These calculated values have been blurred a little, so none is exact

sapphire (aluminum oxide), complex formed by a carbon dopant on an oxygen site and a titanium dopant on an aluminum site by approximate HSE06 => trap level Et − Ev (+1/0) 2.9 eV
monoclinic hafnia, complex formed by a lutetium dopant on a hafnium site and a titanium dopant on a hafnium site by approximate HSE06 => complex binding energy (positive = bound) for EF at midgap -0.09 eV
3C-silicon carbide, complex formed by a boron dopant on a carbon site and a boron dopant on a carbon site by approximate HSE06 => complex binding energy (positive = bound) for B_C⁻¹ + B_C⁻¹ -> (B_C–B_C)⁻² -0.82 eV
diamond-cubic germanium (Fd3̄m), Znᵢ migration, charge state +2 by approximate r2SCAN => 3D migration barrier 0.02 eV
2H-molybdenum disulphide, complex formed by a nitrogen dopant on a sulfur site and a phosphorus dopant on a sulfur site by approximate HSE06 (remark: N_S–P_S(-2) has its parts in two layers) => trap depth Ec − Et (0/−2) 0.78 eV
hexagonal gallium(III) nitride, complex formed by interstitial fluorine and interstitial fluorine by approximate HSE06 (remark: the host may rearrange around F_i–F_i(+2); a lower state of F_i–F_i(+2) may be missing; the host may rearrange around F_i–F_i(+1)) => trap level Et − Ev (+2/+1) 0.82 eV
Si2N2O (Cmc21), B on Si's site next to B on Si's site by approximate HSE06 (remark: the host may rearrange around B_Si–B_Si(+1)) => complex binding energy (positive = bound) for EF at the VBM 1.91 eV
β-gallium(III) oxide, complex formed by a calcium dopant on a gallium site and a fluorine dopant on an oxygen site by approximate HSE06 => complex binding energy (positive = bound) for neutral pair from neutral constituents 4.44 eV
diamond cubic silicon, complex formed by a substitutional bismuth atom and interstitial carbon by approximate HSE06 => complex binding energy (positive = bound) for Bi_Si⁺¹ + Cᵢ⁰ -> (Bi_Si–Cᵢ)⁺¹ 0.56 eV
monoclinic ZrO2 (P21/c), Y on Zr's site next to interstitial H by approximate HSE06 => trap level Et − Ev (+1/0) -0.14 eV
zinc-blende gallium(III) arsenide, complex formed by a copper dopant on a gallium site and a sulfur dopant on an arsenic site by approximate HSE06 => trap depth Ec − Et (0/−1) 1.21 eV
wurtzite AlN (P63mc), B on Al's site next to Sc on Al's site by approximate HSE06 => trap level Et − Ev (0/−1) 5.4 eV